formula, symmetry, system, functional, remark, result
monoclinic Pt-Ag-Ti compound Pt3Ag4Ti2, C2/m, -, ML-r²SCAN, -, Drude plasma frequency 3.3 eV
triclinic ZrCu2Ag4AsS8, P1, -, ML-r2SCAN+rVV10, -, heat of formation -0.4 eV per atom
orthorhombic Gd3NSe3, Pnma, (101) surface plane, ML-r²SCAN, -, E_vac − E_VBM 5.3 eV
monoclinic Ca17Al7Sn7SbP8, C2/c, temp. 300 K, ML-r2SCAN+rVV10, -, monoisotopic lattice thermal conductivity 1.5 W/(m K)
amorphous Zn16Sb19Ga6Te59, -, -, ML-r2SCAN+rVV10, a learned potential made the glass, Young's modulus (Y) 24 GPa
ZnS(001) with a ScPt overlayer, -, -, ML-r2SCAN with HSE06 band edges, this method failed a lab check, n-type SBH 0.9 eV
hexagonal rhenium manganese boride Re7MnB16, P-6m2, -, ML-r²SCAN, -, intrinsic resistivity at 300 K 15 μΩ-cm
In4SnBi, Pmma, -, ML-r²SCAN, -, intrinsic resistivity at 300 K 35 μΩ-cm
interface of InGaAs (In fraction 0.9375) with AlAsSb (Sb fraction 0.25) grown on ZnTe(001), -, -, ML-HSE06 + SOC, this method failed a lab check, VBM of In0.9375Ga0.0625As relative to AlAs0.75Sb0.25 0.1 eV
amorphous SiO2/HfO2 with an oxide layer of 75% Al and 25% Sr, -, -, ML-r²SCAN, a learned potential made the glass; this method failed a lab check; the HfO2 is largely crystalline, V_t shift -0.29 V
rhombohedral Ga-Au-Rh compound GaAuRh2, R3m, -, ML-r²SCAN, -, Drude plasma frequency 5.5 eV
amorphous As48Ta29Sr23 oxide, -, -, an ML model of a learned potential, -, specific mass 5.1 g/cm3